Estimated by a model fitted to DFT

* ZB indium monophosphide, carbon-carbon pair ($\mathrm{C_{P}}$–$\mathrm{C_{In}}$): surrogate HSE06 complex binding energy (neutral pair from neutral constituents, isolated defects minus complex) 2.1 eV
* 4H-carborundum, sodium-vacancy pair ($\mathrm{Na_{i}}$–$\mathrm{V_{Si}}$): ML-estimated HSE06 complex binding energy (Fermi energy at the conduction band edge, isolated defects minus complex) 3.96 eV
* zinc-blende ZnTe, chlorine-aluminum pair ($\mathrm{Cl_{Te}}$–$\mathrm{Al_{Zn}}$): ML-predicted HSE06 (remark: shallow levels aren't counted) trap level E$_t$ − E$_v$ (0/2+) 1.31 eV
* α-quartz silicon(IV) oxide, carbon-gallium pair ($\mathrm{C_{i}}$–$\mathrm{Ga_{O}}$): ML-predicted HSE06 complex binding energy ($\mathrm{Ga_{O}}$ (q = -1) + $\mathrm{C_{i}}$ (q = -2) → ($\mathrm{Ga_{O}}$–$\mathrm{C_{i}}$) (q = -3), isolated defects minus complex) 0.15 eV
* alpha-aluminum(III) oxide, phosphorus-fluorine pair ($\mathrm{P_{O}}$–$\mathrm{F_{O}}$): ML-HSE06 (remark: shallow levels aren't counted) trap level E$_t$ − E$_v$ (3+/4+) 1.52 eV
* o-hafnium(IV) oxide (space group #29), zirconium-oxygen pair ($\mathrm{Zr_{Hf}}$–$\mathrm{O_{Hf}}$): ML-predicted HSE06 (remark: shallow levels aren't counted) trap level E$_t$ − E$_v$ (4-/3-) 4.3 eV
* monoclinic zirconium(IV) oxide (space group #14), titanium-cadmium pair ($\mathrm{Ti_{Zr}}$–$\mathrm{Cd_{Zr}}$): ML-predicted HSE06 complex binding energy ($\mathrm{Cd_{Zr}}$ (q = +1) + $\mathrm{Ti_{Zr}}$ (q = 0) → ($\mathrm{Cd_{Zr}}$–$\mathrm{Ti_{Zr}}$) (q = +1), isolated defects minus complex) 0.34 eV
* cubic elemental silicon (Si) (space group #227), migration of the nickel interstitial, diamond-cubic, q=+2: estimated r2SCAN migration barrier 0.65 eV
* cubic carbon (C) (space group #227), cobalt-boron pair ($\mathrm{Co_{i}}$–$\mathrm{B_{C}}$): estimated HSE06 (remark: shallow levels aren't counted) trap level E$_t$ − E$_v$ (-/0) 5.14 eV
* wurtzite gallium mononitride, manganese-beryllium pair ($\mathrm{Mn_{i}}$–$\mathrm{Be_{Ga}}$): ML-estimated HSE06 (remark: shallow levels aren't counted) trap level E$_t$ − E$_v$ (-/0) 3.11 eV
* wurtzite zinc monoxide, germanium-silver pair ($\mathrm{Ge_{Zn}}$–$\mathrm{Ag_{Zn}}$): surrogate HSE06 complex binding energy ($\mathrm{Ag_{Zn}}$ (q = -1) + $\mathrm{Ge_{Zn}}$ (q = +2) → ($\mathrm{Ag_{Zn}}$–$\mathrm{Ge_{Zn}}$) (q = +1), isolated defects minus complex) 1.13 eV
* alpha-tin(II) oxide (space group #129), tantalum-potassium pair ($\mathrm{Ta_{Sn}}$–$\mathrm{K_{Sn}}$): ML-HSE06 complex binding energy (neutral pair from neutral constituents, isolated defects minus complex) 0.9 eV